ML-r2SCAN+rVV10 with HSE06 band edges predicts that a cubic HfO2 (110)/Bi2Te3 (0001) stack has a valence band step from Bi2Te3 to HfO2 of -1.25 eV.
ML-r2SCAN+rVV10 with HSE06 band edges gives a KLaS2 (0001)/Ge (111) stack, lattice match 2 a valence band step from Ge to KLaS2 of -0.51 eV.
ML-r2SCAN+rVV10 with HSE06 band edges predicts that Fm-3m K2Se(111) on I4/m CsAgO(110) has a valence band step from CsAgO to K2Se of 0.49 eV.
ML-r2SCAN+rVV10 with HSE06 band edges gives a Si (100)/SiS2 (010) stack a valence band step from SiS2 to Si of 2.10 eV.
ML-r2SCAN+rVV10 with HSE06 band edges predicts that a CaNb2O4 (010)/GeSb2Te4 (0001) stack has a valence band step from GeSb2Te4 to CaNb2O4 of 0.36 eV.
ML-r2SCAN+rVV10 with HSE06 band edges predicts that F-43m CdTe(110) on Fm-3m Tl2PtCl6(111) has a valence band step from Tl2PtCl6 to CdTe of 1.88 eV.
ML-r2SCAN+rVV10 with HSE06 band edges predicts that Cmcm CaPtO3(010) on R-3c Al2O3(01-12) has a valence band step from Al2O3 to CaPtO3 of 1.08 eV.
ML-r2SCAN+rVV10 with HSE06 band edges predicts that an In6WO12 (0001)/Ag2SeO4 (011) stack has a valence band step from Ag2SeO4 to In6WO12 of -0.80 eV.
ML-r2SCAN+rVV10 with HSE06 band edges gives a MgNb2O6 (100)/TiO2 (101) [P4_2/mnm] stack, lattice match 2 a valence band step from TiO2 to MgNb2O6 of -0.56 eV.
ML-r2SCAN+rVV10 with HSE06 band edges predicts that P63mc ZnS(10-10) [4H polytype] on I4mm Pb2ZrTiO6(110) [perovskite (100)] has a valence band step from Pb2ZrTiO6 to ZnS of 0.42 eV.
ML-r2SCAN+rVV10 with HSE06 band edges predicts that a ThO2 (111)/B (10-11) stack has a valence band step from B to ThO2 of -3.72 eV.
ML-r2SCAN+rVV10 with HSE06 band edges predicts that a Sr3SiO (010)/AlGa3N4 (010) [wurtzite (11-20)] stack has a valence band step from AlGa3N4 to Sr3SiO of 2.74 eV.
ML-r2SCAN+rVV10 with HSE06 band edges gives Pna21 ZnCl2(010) on Fdd2 Ba3P4(100), fit 3 a valence band step from Ba3P4 to ZnCl2 of -3.58 eV.
ML-r2SCAN+rVV10 with HSE06 band edges gives a MoO3 (100)/SrTiO3 (100) stack a valence band step from SrTiO3 to MoO3 of -2.04 eV.
ML-r2SCAN+rVV10 with HSE06 band edges gives an ilmenite-type CaSnO3 (0001)/SrY2O4 (100) stack a valence band step from SrY2O4 to CaSnO3 of -1.05 eV.
ML-r2SCAN+rVV10 with HSE06 band edges predicts that a SrS (100)/BiFeO3 (11-20) stack has a valence band step from BiFeO3 to SrS of 0.86 eV.